Surrogate-model predictions

Formula, Functional, Remark, Work of separation [J m⁻²]
NbIr3(110) covered by HfRu(110), ML-estimated r2SCAN+rVV10, -, 5.22
C2/m TaSb2(001) on Pnma GeS(001), ML-estimated r2SCAN+rVV10, this method failed a lab check: work of separation, 1.88
K2PtS2(011) covered by PtTe2(0001), ML-estimated r2SCAN+rVV10, this method failed a lab check: work of separation, 0.36
RbNdSe2(10-14) covered by ScAl3(100), ML-estimated r2SCAN+rVV10, this method failed a lab check: work of separation, 0.67
Pm-3m MgAg(111) on P-3m1 CaZn2As2(10-11), ML-estimated r2SCAN+rVV10, this method failed a lab check: work of separation, 1.14
Hf2Si(211) covered by tetragonal YSi2(001), ML-estimated r2SCAN+rVV10, -, 3.09
TiC(100) covered by YPd3(100), ML-estimated r2SCAN+rVV10, -, 2.46
film of Na(110) on W2C(101), ML-estimated r2SCAN+rVV10, "this method has passed no lab check, and failed one on pairs that react", 1.42
BaTe(100) covered by PrHg(110), ML-estimated r2SCAN+rVV10, this method failed a lab check: work of separation, 0.69
Pd3S(110) covered by Pd16S7(110), ML-estimated r2SCAN+rVV10, -, 2.69
P-3m1 Ti2O(01-11) on P63mc MoN(10-10), ML-estimated r2SCAN+rVV10, -, 4.14
F-43m InSb(100) on P42/mnm ZnF2(100), ML-estimated r2SCAN+rVV10, -, 0.52
Cmcm CaTi2O4(001) on Pbcm PbO(100), ML-estimated r2SCAN+rVV10, this method failed a lab check: work of separation, 0.63
Ti(0001) on B-ended YB2(0001) (aluminium diboride structure), ML-estimated r2SCAN+rVV10, "this method has passed no lab check, and failed one on pairs that react", 6.97
Fdd2 Y3Ge5(001) on Cmcm BaZnOS(010), ML-estimated r2SCAN+rVV10, this method failed a lab check: work of separation, 0.61
BaMg2As2(0001) covered by Ho2O2Se(0001), ML-estimated r2SCAN+rVV10, -, 0.88
CaMg2As2(0001) covered by LiCoO2(10-14), ML-estimated r2SCAN+rVV10, -, 1.01
Nb2AlC(0001) covered by TiGa3(101), ML-estimated r2SCAN+rVV10, -, 3.98
RbBr(100) covered by Ta(110), ML-estimated r2SCAN+rVV10, this method failed a lab check: work of separation, 0.41
PtCoO2(0001) covered by MoP(0001), ML-estimated r2SCAN+rVV10, -, 6.58
WSe2(0001) covered by RhSi(111), ML-estimated r2SCAN+rVV10, this method failed a lab check: work of separation, 1.1
TbTe(100) covered by ZrN(100), ML-estimated r2SCAN+rVV10, -, 1.04
Si(100) covered by PtIn2(111), ML-estimated r2SCAN+rVV10, this method failed a lab check: work of separation, 1.77
NaCl(100) covered by HfSiS(001), ML-estimated r2SCAN+rVV10, this method failed a lab check: work of separation, 0.23
P-3m1 CaI2(0001) on P2/c GdTaO4(010), ML-estimated r2SCAN+rVV10, -, 0.22
Mg2GeO4(111) covered by Ta2Ni(211), ML-estimated r2SCAN+rVV10, this method failed a lab check: work of separation, 2.89
I41/a SrMoO4(001) on P2/c NiWO4(120), ML-estimated r2SCAN+rVV10, -, 0.82
Pm-3m ZrRu(111) on Fm-3m Ca(100), ML-estimated r2SCAN+rVV10, -, 2.68
Al(001) on Ta2C(01−12) (anti-CdI2 structure), ML-estimated r2SCAN+rVV10, "this method has passed no lab check, and failed one on pairs that react", 3.3
PdTe(10-10) covered by B13C2(01-12), ML-estimated r2SCAN+rVV10, -, 1.96
Pd(111) covered by TiTe2(0001), ML-estimated r2SCAN+rVV10, -, 1.68
InGaN2(110) [wurtzite (10-10)] covered by PdSi(011), ML-estimated r2SCAN+rVV10, this method failed a lab check: work of separation, 3